Machine-learning estimates, not calculations

monoclinic ZrO2, La substituting for Zr next to an extra, interstitial Na atom by ML-HSE06 => association energy for La_Zr(0) + Na_i(+1) → La_Zr–Na_i(+1) 0.22 eV
Hf0.5Zr0.5O2 in hafnia's polar orthorhombic form, with Hf and Zr in alternate (001) planes, V_Hf-Co_i pair by ML-predicted HSE06 => pair binding energy (v_Hf(-1) + Co_i(+2) → v_Hf–Co_i(+1)) 3.49 eV
InGaZnO4 (space group P2/m), Na_Ga-Si_Ga pair, an ordered alloy by ML-HSE06 => association energy for Na_Ga(-2) + Si_Ga(+1) → Na_Ga–Si_Ga(-1) 1 eV
2H-WSe2 (space group P63/mmc), complex of the Si_W substitutional defect and the F_Se substitutional defect at nearest-neighbour separation by ML-estimated HSE06 => binding energy for F_Se(+1) + Si_W(-2) → F_Se–Si_W(-1) 1.64 eV